Estimates, from a fitted model

Columns: ML-estimated lattice constant a [Å]; ML-estimated bulk modulus [GPa]; ML-estimated formation enthalpy [eV per atom]; ML-estimated highest zone-center phonon frequency [THz]
TbGe₂Br₂ (P4/mbm) 6.022 29.8 -1.20 7.57
Ba6Co25Se27 (Pm-3m) 6.67 60 -0.68 7.93
Sr0.19Ca0.81FeO2 (P4/mmm) 3.871 99 -2.35 19.6
CdNaClO (P63mc) 3.696 51 -1.66 13.9
YLi₃O₄ (P-43m) 4.885 93 -2.44 20.4
CeSb3 (Pm-3m) 4.620 60 -0.75 4.66
K₂Pd₂O₃ (I4₁/amd) 6.298 52 -1.10 19.1
CeCo₀.₁₅Pd₂.₈₅S₄ (Pm-3n) 7.07 104 -1.04 11.3
TcAs₁₃ (Fm-3c) 8.68 64 -0.07 8.77
Sr₃MnPdS₆ (R-3c) 10.60 57 -1.62 11.5
Na5O4Tl (P42/nmc) 7.08 53 -1.40 15.1
B4ErNbNi4 (P4/mmm) 5.939 212 -0.53 21.4
Cs₂CdSe₆Sn₂ (P4/ncc) 9.56 16.3 -0.84 7.69
NbNO₄ (I4₁/amd) 7.14 43.5 -1.42 40.0
K₂TiH₆ (P6₃mc) 6.80 26.8 -0.34 52.8
SrGdYO₄ (I4/mmm) 5.627 115 -3.64 18.8
Mg0.8Al0.1Li0.1B0.5O1.5 (P6/mmm) 7.72 127 -2.92 38.7
Na₂RuF₆ (P-3m1) 5.292 36.9 -2.50 18.1
Sm0.5Ca0.5PtMg (P-62m) 8.09 76 -0.82 7.97
NbTl3B (Pm-3n) 6.293 71 0.10 16.2
GdS₁₁ (I4₁/amd) 11.78 17.3 -0.46 16.2
Gd₀.₇Y₀.₃Ni₃ (R-3m) 5.001 130 -0.37 8.63
BRh₃ (P6₃/mmc) 6.43 263 -0.22 15.7
NaIn₂Se₃F (F-43m) 7.45 35.6 -1.20 9.40
Si₃.₆₀₇₂Ge₀.₄₀₀₈As₂.₉₂ (R-3m) 7.69 56 -0.13 14.1
Si2.88P0.12Pt2 (P-3m1) 4.435 178 -0.49 13.2
CaGaO (P6/mmm) 3.983 73 -1.99 15.6
Pr4RhAs (F-43m) 10.91 57 -0.79 5.38
K₃AuSe (Pm-3m) 5.647 16.4 -0.86 4.48
SmY3Zn2O8 (Pn-3m) 5.966 133 -3.27 19.9
C0.8448Ti0.2112Fe1.839Mo0.105 (P63/mmc) 5.517 227 -0.13 21.1
CaNiMo3O8 (P63mc) 5.701 163 -2.15 23.9